According to ML-r2SCAN+rVV10 with HSE06 band edges, P42/mnm MgF2(100) on P63mc ZnO(10-10) has a valence offset (film less substrate) of -3.68 eV.

According to ML-r2SCAN+rVV10 with HSE06 band edges, monoclinic Cu2GeS3 (010) with a cubic LaP (100) overlayer has a valence offset (film less substrate) of 0.43 eV.

According to ML-r2SCAN+rVV10 with HSE06 band edges, Ge2N2O (110) [Cmc21] with a rhombohedral Bi2Se3 (0001) overlayer has a valence offset (film less substrate) of 1.06 eV.

According to ML-r2SCAN+rVV10 with HSE06 band edges, hexagonal LaN (11-20) with a benitoite-type BaTiSi3O9 (11-20) overlayer has a valence offset (film less substrate) of -3.44 eV.

At the ML-r2SCAN+rVV10 with HSE06 band edges level, cubic Ge (111) with a tetragonal Ba2ZrO4 (001) overlayer shows a valence offset (film less substrate) of -3.35 eV.

According to ML-r2SCAN+rVV10 with HSE06 band edges, orthorhombic PbZrO3 (001) with a c-BN (110) overlayer has a valence offset (film less substrate) of 0.27 eV.

According to ML-r2SCAN+rVV10 with HSE06 band edges, zircon-type HfSiO4 (100) with an orthorhombic Sb2S3 (100) overlayer, lattice match 2 has a valence offset (film less substrate) of 2.94 eV.

At the ML-r2SCAN+rVV10 with HSE06 band edges level, chalcopyrite MgGeP2 (001) with a fluorite CaF2 (111) overlayer, lattice match 2 shows a valence offset (film less substrate) of -5.30 eV.

According to ML-r2SCAN+rVV10 with HSE06 band edges, palmierite-type Ba3V2O8 (0001) with a tetragonal TlInTe2 (110) overlayer has a valence offset (film less substrate) of 2.52 eV.

According to ML-r2SCAN+rVV10 with HSE06 band edges, trigonal La2O3 (0001) with a hexagonal PbI2 (0001) overlayer has a valence offset (film less substrate) of -0.31 eV.

According to ML-r2SCAN+rVV10 with HSE06 band edges, Fd-3m ZnGa2O4(111) on P-3m1 TiS2(0001) has a valence offset (film less substrate) of -0.83 eV.

According to ML-r2SCAN+rVV10 with HSE06 band edges, cubic ScNiSb (110) with a rhombohedral NaLuS2 (10-14) overlayer has a valence offset (film less substrate) of -2.53 eV.

According to ML-r2SCAN+rVV10 with HSE06 band edges, tetragonal SrHCl (001) with a tetragonal BiOI (001) overlayer, lattice match 2 has a valence offset (film less substrate) of -0.07 eV.

According to ML-r2SCAN+rVV10 with HSE06 band edges, orthorhombic SrCaSi (001) with an orthorhombic YF3 (101) overlayer has a valence offset (film less substrate) of -7.25 eV.

At the ML-r2SCAN+rVV10 with HSE06 band edges level, chalcopyrite ZnSnSb2 (100) with an emplectite BiCuS2 (001) overlayer, lattice match 3 shows a valence offset (film less substrate) of -1.14 eV.

According to ML-r2SCAN+rVV10 with HSE06 band edges, defect chalcopyrite ZnIn2Se4 (100) with a cubic SrO (100) overlayer has a valence offset (film less substrate) of 1.05 eV.

According to ML-r2SCAN+rVV10 with HSE06 band edges, orthorhombic CaTiO3 (001) with a hexagonal MoTe2 (0001) overlayer has a valence offset (film less substrate) of 2.18 eV.

According to ML-r2SCAN+rVV10 with HSE06 band edges, F-43m BeS(110) on R-3m MgAl2Se4(0001) has a valence offset (film less substrate) of -1.76 eV.

At the ML-r2SCAN+rVV10 with HSE06 band edges level, orthorhombic BaCu2Se2 (001) with a tetragonal Ag2BaGeS4 (110) overlayer shows a valence offset (film less substrate) of -0.20 eV.

According to ML-r2SCAN+rVV10 with HSE06 band edges, cubic ZnSe2 (110) with a cubic SrF2 (110) overlayer has a valence offset (film less substrate) of -4.45 eV.

According to ML-r2SCAN+rVV10 with HSE06 band edges, orthorhombic Sr3As4 (110) with a tetragonal Bi2O2Te (103) overlayer has a valence offset (film less substrate) of -0.03 eV.

At the ML-r2SCAN+rVV10 with HSE06 band edges level, cubic YN (100) with a tetragonal CdSnAs2 (110) overlayer shows a valence offset (film less substrate) of 0.47 eV.

According to ML-r2SCAN+rVV10 with HSE06 band edges, marcasite-type OsSb2 (110) with an orthorhombic Au2O3 (110) overlayer has a valence offset (film less substrate) of -0.67 eV.

At the ML-r2SCAN+rVV10 with HSE06 band edges level, R-3m RbErO2(0001) on P-4m2 InGaAs2(100) [zincblende (110)] (remark: 4f levels left out) shows a valence offset (film less substrate) of 0.11 eV.